SbNbO4 (P2/c, No. 13), at 300 K
functional: ML-r²SCAN
median lifetime (heat carriers): 2.30 ps